Neural-network predictions

When a MgF$_2$(101)/ThOSe(001) junction is calculated with ML-r2SCAN+rVV10 (remark: this method failed a lab check), the work of separation is 0.41 J/m^2.
We ran ML-r2SCAN+rVV10 on P4/nmm NaMgAs(001) on Cmcm TiSi2(001) (remark: this method failed a lab check) and found that its work of separation is 0.58 J/m^2.
When R-3m Ca2AsI(10-11) on R-3m GeSb2Te4(0001), fit 2 is calculated with ML-r2SCAN+rVV10 (remark: this method failed a lab check), the work of separation is 0.29 J/m^2.
When an As(0001)/YSi(010) junction is calculated with ML-r2SCAN+rVV10 (remark: this method failed a lab check), the work of separation is 1.41 J/m^2.
When a ZrTe$_5$(010)/NiSb$_2$(101) junction is calculated with ML-r2SCAN+rVV10 (remark: this method failed a lab check), the work of separation is 0.37 J/m^2.
When a SiO$_2$(001) (P4$_1$2$_1$2)/CuAu$_3$(111) junction is calculated with ML-r2SCAN+rVV10 (remark: this method failed a lab check), the work of separation is 1.59 J/m^2.
We ran ML-r2SCAN+rVV10 on a Ru(0001)/Co$_2$Al$_9$(101) junction, fit 2 (remark: this method failed a lab check) and found that its work of separation is 4.39 J/m^2.
When P63/mmc CuAlO2(10-10) on I4/mmm TiAl3(001) is calculated with ML-r2SCAN+rVV10 (remark: this method failed a lab check), the work of separation is 1.80 J/m^2.
When a Ba$_2$SnO$_4$(001)/BaMg$_2$P$_2$(10$\bar{1}$1) junction is calculated with ML-r2SCAN+rVV10 (remark: this method failed a lab check), the work of separation is 0.87 J/m^2.
When a V$_5$Si$_3$(101)/HfMo$_2$(110) junction is calculated with ML-r2SCAN+rVV10 (remark: this method failed a lab check), the work of separation is 4.99 J/m^2.
When P3121 GeO2(10-10) on Pm-3m NbRh3(111) is calculated with ML-r2SCAN+rVV10 (remark: this method failed a lab check), the work of separation is 3.46 J/m^2.
We ran ML-r2SCAN+rVV10 on a Mg$_2$PN$_3$(100)/tetragonal HfO$_2$(001) junction (remark: this method failed a lab check) and found that its work of separation is 1.62 J/m^2.
We ran ML-r2SCAN+rVV10 on Cmcm AgCuS(010) on R-3m NaLuS2(0001) (remark: this method failed a lab check) and found that its work of separation is 0.32 J/m^2.
We ran ML-r2SCAN+rVV10 on Pnma TiSi(210) on P21/m TaS3(10-1) (remark: this method failed a lab check) and found that its work of separation is 0.84 J/m^2.
We ran ML-r2SCAN+rVV10 on a V$_2$AlC(0001)/c-BN(100) junction (remark: this method failed a lab check) and found that its work of separation is 5.09 J/m^2.
We ran ML-r2SCAN+rVV10 on Pnma SrZrO3(101) on P4/nmm BiOF(001) (remark: this method failed a lab check) and found that its work of separation is 1.21 J/m^2.
We ran ML-r2SCAN+rVV10 on a NbIr$_3$(110)/Zr$_5$Al$_3$C(10$\bar{1}$0) junction, fit 2 (remark: this method failed a lab check) and found that its work of separation is 5.01 J/m^2.
When a hexagonal NbN(10$\bar{1}$0)/Pd$_{16}$S$_7$(110) junction is calculated with ML-r2SCAN+rVV10 (remark: this method failed a lab check), the work of separation is 1.98 J/m^2.
We ran ML-r2SCAN+rVV10 on a Rh$_2$P(100)/SiSe$_2$(010) junction (remark: this method failed a lab check) and found that its work of separation is 1.86 J/m^2.
When a NdCd(100)/AlF$_3$(10$\bar{1}$4) junction is calculated with ML-r2SCAN+rVV10 (remark: this method failed a lab check), the work of separation is 1.32 J/m^2.
We ran ML-r2SCAN+rVV10 on a TlF(001)/Ge(110) junction (remark: this method failed a lab check) and found that its work of separation is 0.60 J/m^2.
When a Ni(110)/cubic GeSe(110) junction is calculated with ML-r2SCAN+rVV10 (remark: this method failed a lab check), the work of separation is 2.93 J/m^2.
When I4/mmm SrO2(001) on Cmcm CsCuO(010), fit 4 is calculated with ML-r2SCAN+rVV10 (remark: this method failed a lab check), the work of separation is 0.32 J/m^2.
We ran ML-r2SCAN+rVV10 on a K$_2$SiF$_6$(111)/PdHg(101) junction (remark: this method failed a lab check) and found that its work of separation is 0.32 J/m^2.
We ran ML-r2SCAN+rVV10 on F-43m AlAs(111)A on R-3m NiCl2(0001) (remark: this method failed a lab check) and found that its work of separation is 0.33 J/m^2.
When Pm-3m Ca3BiN(110) on P4/mbm Mo3B2(100) is calculated with ML-r2SCAN+rVV10 (remark: this method failed a lab check), the work of separation is 2.19 J/m^2.
When a TiRu(111)/Sn(100) junction is calculated with ML-r2SCAN+rVV10 (remark: this method failed a lab check), the work of separation is 3.54 J/m^2.
We ran ML-r2SCAN+rVV10 on a Sm$_2$O$_2$S(0001)/InP(111)B junction (remark: this method failed a lab check) and found that its work of separation is 0.92 J/m^2.
When a CaO$_2$(001)/TaTe$_2$(20$\bar{1}$) junction is calculated with ML-r2SCAN+rVV10 (remark: this method failed a lab check), the work of separation is 0.34 J/m^2.
We ran ML-r2SCAN+rVV10 on a CaSO$_4$(100)/Co$_2$Si(001) junction (remark: this method failed a lab check) and found that its work of separation is 0.63 J/m^2.
When R-3c Ga2O3(01-12) on Ima2 Ca2Ga2O5(010) is calculated with ML-r2SCAN+rVV10 (remark: this method failed a lab check), the work of separation is 1.96 J/m^2.
We ran ML-r2SCAN+rVV10 on an YNi$_2$(110)/hexagonal CdSe(11$\bar{2}$0) junction (remark: this method failed a lab check) and found that its work of separation is 1.95 J/m^2.